Estimates for ideal, clean interfaces

Formula, Method, Remark, Work of separation W_sep [J m⁻²]
Pm-3m SrZrO3 (100)/P6_3/mmc InGaO3 (11-20) stack, estimated r2SCAN+rVV10, -, 2.3
Fm-3m Ag (111)/P4/nmm AgLaOS (001) stack, estimated r2SCAN+rVV10, this method failed a lab check: work of separation, 1.4
Pmmn Ag3Sn (001)/I4/mmm ZrH2 (101) stack, estimated r2SCAN+rVV10, -, 1.6
P4/mmm FePt (001)/Cmce CoGe2 (111) stack, estimated r2SCAN+rVV10, -, 4
Fm-3m Ag (110)/I4/mmm Ca4Sb2O (001) stack, estimated r2SCAN+rVV10, this method failed a lab check: work of separation, 1
Cmmm Nb5B6 (010)/P6_3/mmc Mg (0001) stack, estimated r2SCAN+rVV10, -, 2.8
P-3m1 HfTe2 (0001)/Im-3m Na (111) stack, estimated r2SCAN+rVV10, -, 0.8
P2_1/c TaON (100)/Pm-3m Sr3BiN (100) stack, estimated r2SCAN+rVV10, -, 2
Pm-3m Pd3Sn(110) on I4/mmm Rb2HgO2(001), estimated r2SCAN+rVV10, this method failed a lab check: work of separation, 0.5
Fm-3m NbN (100)/Fm-3m GeTe (111) stack, estimated r2SCAN+rVV10, this method failed a lab check: work of separation, 1
Fm-3m HgPo (110)/R-3c LaCuO3 (11-20) stack, estimated r2SCAN+rVV10, -, 1.3
P21/m ZrTe3(10-1) on I-42d CuGaSe2(110), estimated r2SCAN+rVV10, this method failed a lab check: work of separation, 0.5
Hf (0001) deposited on TiN (001), estimated r2SCAN+rVV10, "this method has passed no lab check, and failed one on pairs that react", 3.2
P-3m1 Tm2O2S(0001) on P42/nmc ZrO2(101), estimated r2SCAN+rVV10, -, 2.6
Fm-3m Ag (111)/R-3 CaMgC2O6 (10-14) stack, estimated r2SCAN+rVV10, this method failed a lab check: work of separation, 0.5
Pm-3m MgAu (110)/P6_3/mcm Sc5Ge3 (10-10) stack, estimated r2SCAN+rVV10, -, 2.5
P-3m1 La2O3(01-11) on P4/nmm LaOF(101), estimated r2SCAN+rVV10, -, 1.2
Pnma IrSi (010)/Fm-3m Ir (111) stack, estimated r2SCAN+rVV10, -, 4.3
P63/mmc Er(10-11) on P212121 BaGeO3(001), estimated r2SCAN+rVV10, this method failed a lab check: work of separation, 1.5
Pm-3m HoTl (100)/Pm-3m LaPd3 (100) stack, estimated r2SCAN+rVV10, -, 3.6
Pm-3m TlCl (100)/Pnma YScO3 (100) stack, estimated r2SCAN+rVV10, -, 0.4
P-4m2 InGaSb2 (100) [zincblende (110)]/Fm-3m LiBr (110) stack, estimated r2SCAN+rVV10, -, 0.2
P-3m1 Ti2O (0001)/R3m MoS2 (0001) stack, estimated r2SCAN+rVV10, this method failed a lab check: work of separation, 2.1
Pm-3m CoAl(110) on Pnma SrZrO3(001), estimated r2SCAN+rVV10, this method failed a lab check: work of separation, 1.6